To the reader: each result here is what a machine-learned model estimates the named functional would give, not a calculation or measurement. Some random noise has been added.

With the ML-estimated r2SCAN functional, the dopant segregation energy for Te on a host lattice site at the junction of Sc2Pt (relaxed from COD 2106085) and Si(111) (remark: an idealized interface) works out to about -1.8 eV.
Turning to a substitutional chromium dopant neighboring a substitutional sodium dopant (Cr_Si–Na_Si) in diamond cubic silicon, the ML-estimated HSE06 binding energy for neutral defects (energy released on pairing) amounts to 1.3 eV.
For the binding energy of the added interstitial for an interstitial Pd atom held at the dopant-decorated vacancy N3V in diamond cubic Si (Fd3̄m) (remark: all defects neutral), the ML-estimated HSE06 value is about 2.2 eV.
This section concerns a pair made of interstitial cobalt and interstitial ruthenium in diamond-cubic germanium, whose association energy (neutral defects, > 0 is attractive) in ML-estimated HSE06 is 1.36 eV.
Question: For a substitutional B atom located at the Si(001)/amorphous Si0.9Ge0.1O2 boundary (remark: an idealized interface; a learned potential made the glass), what is the minimum segregation energy (interface minus semiconductor interior, at the most favourable site) in ML-estimated r2SCAN? Answer: -0.45 eV.
For an interstitial ruthenium atom adjacent to tantalum at a substitutional site in diamond-cubic germanium (Fd-3m, no. 227), the pairing energy (neutral pair from neutral constituents, > 0 is attractive) expected from ML-estimated HSE06 is 2.03 eV.
Checked the ML-estimated r2SCAN segregation energy (final minus initial energy as the dopant leaves the semiconductor interior for the best interface site) for interstitial Ti placed at the GdSi-on-Ge(110) interface (remark: an idealized interface) and got -3.59 eV.
What does ML-estimated HSE06 give for the Eb (neutral defects, > 0 is attractive) of the Mo–Zn complex (Mo_i–Zn_Si) in diamond cubic Si? about 2.39 eV.
The interface segregation energy (lowest-energy interface site minus semiconductor bulk site) that ML-estimated r2SCAN assigns to the Tl/Si(001) heterointerface hosting Al on a host lattice site (remark: an idealized interface) is -1.11 eV.
The ML-estimated r2SCAN number for the work of separation after relaxation of an overlayer of K(110) on B-terminated Ta2B(001) with an amount of Cl equivalent to 2.29 ML at the buried interface (remark: not checked against measurements) is about 0.1 J/m^2.
The pair binding energy (neutral defects, isolated defects minus complex) that ML-estimated HSE06 assigns to interstitial Nb next to interstitial Ti in beta-Si3N4 (P63/m) is 1.5 eV.
The ML-estimated HSE06 number for the vacancy-dopant cluster binding energy (amount by which the neutral cluster lies below all its isolated neutral parts) of the GaS3V complex in diamond-cubic Ge (Fd-3m) is about 6.8 eV.
Using ML-estimated r2SCAN, we find that the relaxed adhesion energy (work per area to split the interface, minimized over which surface keeps the impurity) for the Ir(111)/BaO-terminated BaSnO3(001) boundary decorated with 2.9e14 atoms/cm² of B (remark: not checked against measurements) is about 1.7 J/m^2.
